Within ML-r²SCAN+U, KMnHP3O10 (space group C2/c) is found to have a shear modulus of 29 GPa.